RbPa(ScO3)2 in R-3c by ML-r2SCAN+SOC => r²SCAN bandgap including SOC 3.52 eV